A fitted model's guesses (not simulated directly)

ML-r²SCAN gives the Sr2Ge7O16 (01-12) surface [R-3] (from the bulk band edges) an ionization energy of 7.70 eV.
ML-HSE gives the beta-Zr2N2S (10-12) surface (from the bulk band edges) an ionization energy of 4.07 eV.
ML-HSE predicts that a (010)-oriented surface of rubidium magnesium chloride (Rb3Mg2Cl7) [Ccce] (from the bulk band edges) has an ionization energy of 6.85 eV.
ML-r²SCAN gives the Ba5OS4 (211) surface [I4] (from the bulk band edges) an ionization energy of 4.21 eV.
ML-HSE predicts that the strontium zirconium selenide (001) surface [Pnma] (from the bulk band edges) has an ionization energy of 5.58 eV.
ML-r²SCAN gives the Sr14In7Bi7O26F18 (11-1) surface [P1] (from the bulk band edges) an ionization energy of 5.01 eV.
ML-HSE gives the barium pyroborate (001) surface [P21/c] (from the bulk band edges) an ionization energy of 5.85 eV.
ML-r2SCAN+U gives the (301) surface of MgFe2F6 [Pnnm] (from the bulk band edges) an ionization energy of 5.84 eV.
ML-r²SCAN predicts that the Zn2Si3O8 (111) surface [C2/m] (from the bulk band edges) has an ionization energy of 7.23 eV.
ML-HSE predicts that the Cu3MnScHfO6 (0001) surface [P6322] (from the bulk band edges) has an ionization energy of 5.15 eV.
ML-HSE predicts that a (101)-oriented surface of indium aluminum antimonide (In3AlSb4) [I-42m] (from the bulk band edges) has an ionization energy of 4.76 eV.
ML-r²SCAN gives a (110)-oriented surface of radium scandium protactinium oxide (Ra2ScPaO6) [Fm-3m] (from the bulk band edges) an ionization energy of 5.91 eV.